Calculated results with some random noise added

o-HfO2 in Pca21, Zr on Hf's site next to a vacancy of O; approximate HSE06; energy of the +1/0 transition above the valence band top 4 eV